Learned estimates of DFT results (not first-principles results)

Compound	Symmetry	Case	Method	Remark	Result
Rb2La2USe6	C2/m	(001) surface	ML-r²SCAN+rVV10	-	IP 2.13 eV
Cs<sub>2</sub>GeSe<sub>2</sub>S	C2/m	-	ML-r²SCAN+rVV10	-	ΔH<sub>f</sub> -1.10 eV per atom
(001) InPaVF<sub>6</sub> surface	C2/c	from the bulk band edges	ML-HSE06	-	IP 4.49 eV
BaSrHfNbO6	F-43m	-	ML-r2SCAN	-	B<sub>0</sub> 179 GPa
Ac<sub>2</sub>Hf<sub>2</sub>O<sub>5</sub>Te<sub>2</sub>	I4/mmm	-	ML-r2SCAN	-	r2SCAN high-frequency relative permittivity 5.73
Y4Ru3Ge	Pmm2	-	ML-r²SCAN, quasi-harmonic to first order	-	mean linear thermal expansion coefficient at 300 K from r2SCAN 10.0 ppm/K
PtSn(10-10)/BaMg<sub>2</sub>Bi<sub>2</sub>(0001) interface	-	-	ML-r²SCAN+rVV10 with HSE06 band edges	this method failed a lab check	Schottky barrier to the conduction band 0.61 eV
CaCrO3	P4/mbm	Ca migration by the vacancy mechanism, charge: 2, path: the easiest	ML-r²SCAN+U on a learned potential's paths	-	migration barrier 2.52 eV
LaYCoNiP<sub>2</sub>	P-3m1	-	ML-r2SCAN	-	B<sub>0</sub> 116 GPa
amorphous Al48Ti33La19 oxide	-	-	ML-r²SCAN+rVV10	a learned potential made the glass	modulus of elasticity 117 GPa
ML MoSi<sub>2</sub>N<sub>4</sub> on a Sb(0001) electrode	-	-	ML-r²SCAN+rVV10 with HSE06 band edges	this method failed a lab check	Schottky barrier to the conduction band 0.59 eV
Ba<sub>5</sub>La<sub>5</sub>CuNi<sub>4</sub>O<sub>20</sub>	P1	-	ML-r²SCAN+U	-	predicted electronic band gap 0.06 eV
KZnTe<sub>2</sub>	I4/mcm	-	ML-r2SCAN	-	shear modulus G 11.4 GPa
Fm-3m YN(100) on R-3c InBO3(10-14)	-	-	ML-r²SCAN+rVV10 with HSE06 band edges	-	E<sub>v</sub>(YN) - E<sub>v</sub>(InBO<sub>3</sub>) 3.30 eV
NiNCl<sub>2</sub>	C2/m	-	ML-HSE06	-	predicted electronic band gap 4.23 eV
Mg<sub>3</sub>Si gate on a-ZrO<sub>2</sub>	-	-	ML-r2SCAN	a learned potential made the glass	work per unit area to separate the interface without relaxation 2.20 J m-2
SrCuIn<sub>2</sub>	Cmcm	-	ML-r2SCAN	-	predicted electronic band gap 0.00 eV
V<sub>2</sub>MoO<sub>4</sub>	P-62m	-	ML-DD-RSH-CAM with spin-orbit coupling	-	predicted electronic band gap 1.52 eV
amorphous Si<sub>0.79</sub>Al<sub>0.12</sub>Y<sub>0.09</sub>O<sub>1.378</sub>N<sub>0.345</sub>	-	-	an ML model of a learned potential	-	density ρ 2.74 g cm⁻³
Sr<sub>2</sub>PtOsO<sub>6</sub>	P2<sub>1</sub>/c	Sr diffusion via vacancies, ion charge: 2, path: the easiest	ML-r²SCAN+U on a learned potential's paths	-	migration barrier 2.32 eV
Rb2CeTi2Se6	C2/m	-	ML-r²SCAN+rVV10	-	m<sub>h</sub>* 11.3 mₑ
Cu2VTe4	I41/amd	neutral Te vacancy, Te-rich	ML-r2SCAN	-	energy of formation 1.80 eV
(100) AgNb<sub>2</sub>O<sub>4</sub> surface	Fd-3m	-	ML-r2SCAN	-	ΔE<sub>ads</sub>(OH) at the r²SCAN level -1.42 eV
Rb3HTe2	P21/c	-	ML-r²SCAN+rVV10	-	predicted electronic band gap 2.28 eV
amorphous Si<sub>10</sub>Sb<sub>7</sub>Te<sub>47</sub>Se<sub>36</sub> (at.%)	-	-	ML-HSE06	a learned potential made the glass	predicted energy gap excluding band tails 1.56 eV
LaZn9Pd8Au30	P-6m2	-	ML-r2SCAN	-	ΔH<sub>f</sub> -0.25 eV per atom
amorphous Ta57Si23Cu20 oxide	-	-	ML-r²SCAN with HSE06's shift	a learned potential made the glass; this method failed a lab check	predicted Tauc gap 4.57 eV
quaternary Heusler TiFeCoAl	-	-	ML-r2SCAN	without LO-TO splitting	highest phonon wavenumber at q = 0 (without LO–TO splitting) 362 cm-1
SrThAl<sub>2</sub>V<sub>4</sub>O<sub>8</sub>	I4	-	ML-r2SCAN	-	ΔH<sub>f</sub> -2.67 eV per atom
LiNb<sub>8</sub>Ni<sub>10</sub>Sn<sub>10</sub>At	I-4	neutral Sn monovacancy (V<sub>Sn</sub>), Sn-rich	ML-r²SCAN+rVV10	-	energy of formation 4.38 eV
Ta<sub>2</sub>Se	P4/ncc	neutral Ta monovacancy (V<sub>Ta</sub>), Ta-rich	ML-r2SCAN	-	energy of formation 1.66 eV
Lu3Si5 on ZnTe(110)	-	-	ML-r2SCAN	-	interfacial energy 0.10 J m-2